1. FeMo2Ni6 (space group C2/m), Mo and Fe on each other's sites, charge: 0: ML-r²SCAN site-exchange energy for two neighboring atoms 0.0 eV
2. Be2GeLa2O9Zr (space group P1): ML-r²SCAN formation energy per atom -3.2 eV atom⁻¹
3. CdCuInMgSe4 (space group Pc): ML-r²SCAN electronic part of the relative permittivity at the r²SCAN level 7.1
4. BiCa3LaMn5O15 (space group Pm): ML-r2SCAN+U ħω_p 2.6 eV
5. melt-quenched amorphous Sr0.57Si0.3Y0.13O1.365: ML-r²SCAN (remark: a learned potential made the glass) E_form -3.2 eV atom⁻¹
6. YIn0.5Al0.5O3–LaIn0.25Al0.75O3 heterointerface on a (001) LaAl0.75In0.25O3 substrate: an ML model of a dielectric-dependent hybrid + spin-orbit coupling (remark: this method failed a lab check) conduction-band offset (LaAl0.75In0.25O3 minus YAl0.5In0.5O3) 0.0 eV
7. amorphous Ge32Se60S8: ML-r2SCAN+rVV10 (remark: a learned potential made the glass) Young's modulus 15 GPa
8. F17Sr4Y3 (space group P1), Sr vacancy (V_Sr): ML-DD-RSH-CAM (remark: further charges may be stable) ε(+/0) − E_v 2.5 eV
9. BS2SbSe (space group R3m): ML-r2SCAN+rVV10 (remark: without LO-TO splitting) highest-frequency Γ mode without LO–TO splitting 921 cm⁻¹
10. film of Fm-3m Fe3Al(111) on C2/m Al2O3(100): ML-r2SCAN+rVV10 (remark: this method failed a lab check) W_sep 1.1 J m-2
11. melt-quenched amorphous Si0.53Sn0.47O2: ML-r2SCAN+rVV10 (remark: a learned potential made the glass) density (d) 4.1 g/cm³
12. Ca3F6NOSSi (space group Cmc21): ML-r²SCAN (remark: without LO-TO splitting) highest-frequency Γ mode without LO–TO splitting 1503 cm⁻¹
13. RbCSeO3F3 bilayer: ML-r2SCAN+rVV10 (remark: this method failed a lab check) work of separation W_sep 0.16 J m-2
14. Al4Mo4O24Pr3Y (space group P-1): ML-r²SCAN elastic shear modulus 67 GPa
15. Cs2AgVS4 (space group Fddd): ML-r2SCAN+rVV10 (remark: without LO-TO splitting) highest-frequency Γ mode without LO–TO splitting 471 cm⁻¹
16. CsF6RbTi (space group P312): ML-r²SCAN ε_inf 2.0
17. CaNa4P2 (space group Cm): ML-HSE predicted energy band gap 1.4 eV
18. CaCdSe2 (space group P3m1): ML-r²SCAN (remark: without LO-TO splitting) highest-frequency Γ mode without LO–TO splitting 227 cm⁻¹
19. melt-quenched amorphous Si0.65B0.21Al0.14OxNy (N/(N+O) = 0.6): ML-r2SCAN+rVV10 (remark: a learned potential made the glass) Young's modulus 167 GPa
20. CuIn3S7Si (space group P63): ML-r²SCAN effective mass of electrons 0.28 m_e
21. HfMnRh2 (space group Fm-3m): ML-r²SCAN formation energy per atom -0.8 eV atom⁻¹
22. RbNa2AuO2 (space group Pnnm): ML-HSE predicted energy band gap 3.5 eV
23. BaAlClO6 (space group P312): ML-r²SCAN effective mass of electrons 0.8 m_e
24. Mg2Rh6N (space group Fm-3m): ML-r²SCAN elastic shear modulus 93 GPa